## LaInO3/SrHfO3 on SrZr0.25Sn0.75O3(001)
an ML model of a dielectric-dependent hybrid + spin-orbit coupling results
remark: this method failed a lab check
valence band offset ΔEv (positive if lower in SrHfO3): 0.71 eV

## junction between NaSb0.75Ta0.25O3 and silver niobate, strained to YSc0.25In0.75O3 (001)
an ML model of a dielectric-dependent hybrid + spin-orbit coupling results
remark: this method failed a lab check
valence band offset ΔEv (positive if lower in AgNbO3): -1.29 eV

## junction between potassium tantalate and Pb0.5Ba0.5TiO3, strained to PrScO3 (001)
an ML model of a dielectric-dependent hybrid + spin-orbit coupling results
remark: this method failed a lab check
valence band offset ΔEv (positive if lower in Ba0.5Pb0.5TiO3): -0.78 eV

## junction between strontium zirconate and SrSn0.5Zr0.5O3, strained to KTaO3 (001)
an ML model of a dielectric-dependent hybrid + spin-orbit coupling results
remark: this method failed a lab check
valence band offset ΔEv (positive if lower in SrZr0.5Sn0.5O3): 0.20 eV

## Ba0.5Ca0.5Hf0.25Sn0.75O3/PbTiO3 on NdGaO3(001)
an ML model of a dielectric-dependent hybrid + spin-orbit coupling results
remark: this method failed a lab check
valence band offset ΔEv (positive if lower in PbTiO3): -1.89 eV

## Ca0.5Pb0.5ZrO3/LaScO3 on LaYO3(001)
an ML model of a dielectric-dependent hybrid + spin-orbit coupling results
remark: this method failed a lab check
valence band offset ΔEv (positive if lower in LaScO3): 0.83 eV

## AgTaO3/SrSnO3 on SrTiO3(001)
an ML model of a dielectric-dependent hybrid + spin-orbit coupling results
remark: this method failed a lab check
valence band offset ΔEv (positive if lower in SrSnO3): 1.30 eV

## junction between lead titanate and Pb0.5Ba0.5HfO3, strained to CaSnO3 (001)
an ML model of a dielectric-dependent hybrid + spin-orbit coupling results
remark: this method failed a lab check
valence band offset ΔEv (positive if lower in Ba0.5Pb0.5HfO3): 0.56 eV

## junction between lead titanate and CaGe0.5Sn0.5O3, strained to KNb0.5Sb0.5O3 (001)
an ML model of a dielectric-dependent hybrid + spin-orbit coupling results
remark: this method failed a lab check
valence band offset ΔEv (positive if lower in CaSn0.5Ge0.5O3): 1.72 eV

## junction between β-Al0.25In0.5Ga1.25O3 and β-Ga2O3, strained to β-Al0.75Ga1.25O3 (001)
an ML model of a dielectric-dependent hybrid + spin-orbit coupling results
remark: this method failed a lab check
valence band offset ΔEv (positive if lower in β-Ga2O3): 0.26 eV

## junction between Pb0.5Sr0.5ZrO3 and potassium tantalate, strained to SrZrO3 (001)
an ML model of a dielectric-dependent hybrid + spin-orbit coupling results
remark: this method failed a lab check
valence band offset ΔEv (positive if lower in KTaO3): 0.71 eV

## junction between potassium metaantimonate and Pb0.5Ca0.5SnO3, strained to BaHf0.75Sn0.25O3 (001)
an ML model of a dielectric-dependent hybrid + spin-orbit coupling results
remark: this method failed a lab check
valence band offset ΔEv (positive if lower in Ca0.5Pb0.5SnO3): -0.58 eV

## junction between β-Ga1.75Al0.25O3 and β-Ga1.5In0.5O3, strained to β-Al0.75In0.5Ga0.75O3 (001)
an ML model of a dielectric-dependent hybrid + spin-orbit coupling results
remark: this method failed a lab check
valence band offset ΔEv (positive if lower in β-In0.5Ga1.5O3): -0.02 eV

## junction between β-AlGa0.5In0.5O3 and β-AlGaO3, strained to β-Al0.25In0.5Ga1.25O3 (010)
an ML model of a dielectric-dependent hybrid + spin-orbit coupling results
remark: this method failed a lab check
valence band offset ΔEv (positive if lower in β-AlGaO3): -0.09 eV

## junction between lanthanum aluminate and silver tantalate, strained to BaTi0.5Ge0.5O3 (001)
an ML model of a dielectric-dependent hybrid + spin-orbit coupling results
remark: this method failed a lab check
valence band offset ΔEv (positive if lower in AgTaO3): -0.48 eV

## junction between silver tantalate and Bi0.5Y0.5ScO3, strained to SrTiO3 (001)
an ML model of a dielectric-dependent hybrid + spin-orbit coupling results
remark: this method failed a lab check
valence band offset ΔEv (positive if lower in Y0.5Bi0.5ScO3): -0.37 eV